Compound, Method, Remark, E_c − E_F at the interface [eV]
orthorhombic Bi2SiO5(100) with a fcc Al(100) overlayer, ML-r2SCAN+rVV10 with HSE06 band edges, this method failed a lab check, 0.78
Pm-3m LiTl(111) on 6H SiC(10-10), ML-r2SCAN+rVV10 with HSE06 band edges, this method failed a lab check, 1.67
tetragonal Sm2O2Te(101) with a fcc Pt(111) overlayer, ML-r2SCAN+rVV10 with HSE06 band edges, this method failed a lab check; 4f levels left out, 1.57
monoclinic CuNbO3(110) with a bcc W(111) overlayer, ML-r2SCAN+rVV10 with HSE06 band edges, this method failed a lab check, 0.54
orthorhombic Ag2O3(010) with a cubic HfC(100) overlayer, ML-r2SCAN+rVV10 with HSE06 band edges, this method failed a lab check, 0.27
Fm-3m PtIn2(111) on P63mc BeO(10-10), ML-r2SCAN+rVV10 with HSE06 band edges, this method failed a lab check, 4.98
trigonal BaZnO2(0001) with a B2 ErMg(100) overlayer, ML-r2SCAN+rVV10 with HSE06 band edges, this method failed a lab check; 4f levels left out, 0.22
"zircon-type HfSiO4(110) with an orthorhombic AuSn4(001) overlayer, fit 2", ML-r2SCAN+rVV10 with HSE06 band edges, this method failed a lab check, 2.24
tetragonal AcOBr(001) with a tetragonal TiAl3(001) overlayer, ML-r2SCAN+rVV10 with HSE06 band edges, this method failed a lab check, 1.28
Fd-3m PrMg2(111) on Pm-3m CsPbBr3(100), ML-r2SCAN+rVV10 with HSE06 band edges, this method failed a lab check; 4f levels left out, 0.14
orthorhombic BaBr2(100) with a hexagonal Cd(0001) overlayer, ML-r2SCAN+rVV10 with HSE06 band edges, this method failed a lab check, 1.63
"monoclinic HfO2(111) with an orthorhombic SrSn(111) overlayer, fit 2", ML-r2SCAN+rVV10 with HSE06 band edges, this method failed a lab check, 1.11
hexagonal MoTe2(0001) with a trigonal Sc2C(01-11) overlayer, ML-r2SCAN+rVV10 with HSE06 band edges, this method failed a lab check, 0.29
Fm-3m Ag(110) on P-3m1 Ge2Sb2Te5(0001), ML-r2SCAN+rVV10 with HSE06 band edges, this method failed a lab check, -0.08
CdSb-type ZnAs(001) with a hcp Os(0001) overlayer, ML-r2SCAN+rVV10 with HSE06 band edges, this method failed a lab check, 0.74
tetragonal AgAuF4(110) with a rock-salt PaN(110) overlayer, ML-r2SCAN+rVV10 with HSE06 band edges, this method failed a lab check, 0.91